# Machine-learning estimates for known or invented materials

[ML-DFT-r2SCAN] amorphous W78N22 (remark: a learned potential made the glass): density = 16.62 g/cm³
[ML-DFT-r2SCAN] orthorhombic CsBaVO4 [Pnma], T = 300 K: isotopically pure lattice thermal conductivity = 0.90 W/(m K)
[ML-r2SCAN+rVV10] stack of two MgB2Se6 monolayers (remark: this method failed a lab check): work of separation = 0.264 J/m²
[ML-HSE06+SOC] junction between GaSb and Al0.375Ga0.625Sb on a (001) InP0.6875Sb0.3125 substrate (remark: this method failed a lab check): hole barrier from the first layer into the second = 0.16 eV